1. C₁₈H₁₆Cl₂ (#2): ML-r2SCAN+rVV10 mh* 5.3 m_e
2. CuCdRhS₃ (#8): ML-DFT (r2SCAN) mh* 1.08 m_e
3. Sr₃Ge₂O₇ (#139): ML-DFT (r2SCAN) mh* 2.35 m_e
4. KNa₃Au₂P₂ (#6): ML-DFT (r2SCAN) mh* 0.77 m_e